Surrogate-model predictions

Pm-3n Mo3Ga(100) on P21/c NdS2(100); ML-estimated r2SCAN+rVV10 (remark: this method failed a lab check: work of separation); ideal work of separation: 1.96 J/m²